Estimated by a model fitted to DFT

Compound & Theory & Remark & Work of separation [J/m²] \\
\hline
Pmmn Cu3Al (001) grown on Pmmn Cu3Ge (001) & surrogate r²SCAN+rVV10 & - & 3 \\
Pm-3m LaZn (110) grown on Ima2 Ca2Al2O5 (010) & surrogate r²SCAN+rVV10 & this method failed a lab check: work of separation & 1.8 \\
Pm-3m LaAlO3 (110) grown on P2/c InNbO4 (110) & surrogate r²SCAN+rVV10 & - & 1.8 \\
P4_12_12 Ti5Si4 (001) grown on P6_3/mmc AuSn (10-11) & surrogate r²SCAN+rVV10 & - & 2.8 \\
P-3m1 Ta2C (0001) grown on Cmcm ScSi (111) & surrogate r²SCAN+rVV10 & - & 3.9 \\
I4_1/a ZrGeO4 (112) grown on I-42d AgAlTe2 (101) & surrogate r²SCAN+rVV10 & - & 0.7 \\
Pnma NiGe (011) grown on Fm-3m SrCl2 (111) & surrogate r²SCAN+rVV10 & this method failed a lab check: work of separation & 0.3 \\
Pm-3m MgPd (100) grown on P4_2/mnm MnF2 (100) & surrogate r²SCAN+rVV10 & this method failed a lab check: work of separation & 1.3 \\
P6/mmm LaGa2(10-12) on Im-3m Li(110) & surrogate r²SCAN+rVV10 & - & 1.7 \\
P2_1/m TaSe3 (10-1) grown on Fm-3m LaTe (100) & surrogate r²SCAN+rVV10 & - & 1.1 \\
Pnnm CuSe2 (001) grown on P-3m1 CaZn2As2 (10-11) & surrogate r²SCAN+rVV10 & this method failed a lab check: work of separation & 0.7 \\
Pm-3m HoRh(110) on P3121 GaPO4(10-12) & surrogate r²SCAN+rVV10 & this method failed a lab check: work of separation & 2.7 \\